Properties predicted by machine learning for known or invented materials.

- Cmcm BaPdS2(110) on P42/mmc PtS(110): ML-r²SCAN+rVV10 (remark: this method failed a lab check) work of separation 0.93 J/m²
- TaN(11-20) (P-6m2) deposited on LaTaO<sub>4</sub>(100) (P2<sub>1</sub>/c): ML-r²SCAN+rVV10 (remark: this method failed a lab check) work of separation 2.11 J/m²
- TbAs(100) (Fm-3m) deposited on CdCl<sub>2</sub>(0001) (R-3m): ML-r²SCAN+rVV10 (remark: this method failed a lab check) work of separation 0.31 J/m²
- Li(100) (Im-3m) deposited on Nb<sub>3</sub>B<sub>2</sub>(100) (P4/mbm): ML-r²SCAN+rVV10 (remark: this method failed a lab check) work of separation 2.36 J/m²
- P42/mbc PdSe(100) on F-43m InAs(110): ML-r²SCAN+rVV10 (remark: this method failed a lab check) work of separation 0.96 J/m²
- ZnTe(110) (F-43m) deposited on CaB<sub>2</sub>O<sub>4</sub>(001) (Pbcn): ML-r²SCAN+rVV10 (remark: this method failed a lab check) work of separation 0.28 J/m²
- Ni<sub>3</sub>Se<sub>2</sub>(10-11) (R32) deposited on SrSn<sub>2</sub>As<sub>2</sub>(0001) (R-3m): ML-r²SCAN+rVV10 (remark: this method failed a lab check) work of separation 0.64 J/m²
- YIr<sub>2</sub>(110) (Fd-3m) deposited on PrNbO<sub>4</sub>(22-1) (C2/c): ML-r²SCAN+rVV10 (remark: this method failed a lab check) work of separation 2.02 J/m²
- Fm-3m ScSe(100) on Pnma Pt2Ge3(001): ML-r²SCAN+rVV10 (remark: this method failed a lab check) work of separation 1.49 J/m²
- Si(110) (Fd-3m) deposited on CdZnTe<sub>2</sub>(001) (P-4m2) [zincblende (100)]: ML-r²SCAN+rVV10 (remark: this method failed a lab check) work of separation 1.03 J/m²
- Ti<sub>2</sub>GaN(0001) (P6<sub>3</sub>/mmc) deposited on BaWO<sub>4</sub>(101) (I4<sub>1</sub>/a): ML-r²SCAN+rVV10 (remark: this method failed a lab check) work of separation 1.12 J/m²
- K<sub>3</sub>Sb(0001) (P6<sub>3</sub>/mmc) deposited on KNdTe<sub>2</sub>(10-14) (R-3m): ML-r²SCAN+rVV10 (remark: this method failed a lab check) work of separation 0.39 J/m²
- RbPrSe<sub>2</sub>(10-11) (R-3m) deposited on Cu<sub>2</sub>CdSiSe<sub>4</sub>(010) (Pmn2<sub>1</sub>): ML-r²SCAN+rVV10 (remark: this method failed a lab check) work of separation 0.38 J/m²
- SrSn(010) (Cmcm) deposited on NaLuS<sub>2</sub>(0001) (R-3m), coincidence cell 4: ML-r²SCAN+rVV10 (remark: this method failed a lab check) work of separation 0.64 J/m²
- Ru(0001) (P6<sub>3</sub>/mmc) deposited on HgCdTe<sub>2</sub>(001) (P-4m2) [zincblende (100)]: ML-r²SCAN+rVV10 (remark: this method failed a lab check) work of separation 1.80 J/m²
- CuGaSe<sub>2</sub>(101) (I-42d) deposited on AgInO<sub>2</sub>(01-12) (R-3m): ML-r²SCAN+rVV10 (remark: this method failed a lab check) work of separation 0.77 J/m²